| Compound | Space group | Case | Method | Remark | Result |
|---|---|---|---|---|---|
| Rb2Ti6O13 (rubidium hexatitanate) | No. 12 | titanium monovacancy, Δμ at the growth limit of lowest defect ΔH_f | ML-r²SCAN with HSE06 band edges | further charges may be stable | formation energy for E_F in the middle of the band gap 3.76 eV |
| AgGaSTe | No. 9 | zinc substitutional on gallium | an ML model of the study of a defect (r²SCAN+rVV10, against HSE06's band edges) | further charges may be stable | formation energy of the defect with the Fermi level at mid-gap, under growth conditions that favour it 0.31 eV |
| stannite-type CdCu2SnTe4 | - | arsenic substitutional on tin, Δμ at the growth limit of lowest defect ΔH_f | ML-r²SCAN+rVV10 with HSE06 band edges | further charges may be stable | formation energy for E_F in the middle of the band gap 0.99 eV |
| MgO5Sn2 | No. 63 | aluminum substitutional on tin | an ML model of the study of a defect (r²SCAN, against HSE06's band edges, with one trapped carrier's self-interaction removed) | further charges may be stable | formation energy of the defect with the Fermi level at mid-gap, under growth conditions that favour it 1.65 eV |
| Ba2TiO4 | P21/c | Pu on Ba's site, in the growth that favours it most | ML-r²SCAN with HSE06 band edges | further charges may be stable | formation energy for E_F in the middle of the band gap -0.14 eV |
| NaSrGe2P7 | Pm | Si on P's site, in the growth that favours it most | ML-r²SCAN with HSE06 band edges | further charges may be stable | formation energy for E_F in the middle of the band gap 1.12 eV |
| BaS3SrZn | No. 62 | zinc monovacancy, Δμ at the growth limit of lowest defect ΔH_f | ML-r²SCAN with HSE06 band edges | further charges may be stable | formation energy for E_F in the middle of the band gap 0.47 eV |
| MgCN2 (magnesium cyanamide) | No. 122 | sulfur substitutional on nitrogen, Δμ at the growth limit of lowest defect ΔH_f | ML-r²SCAN with HSE06 band edges | further charges may be stable | formation energy for E_F in the middle of the band gap 3.87 eV |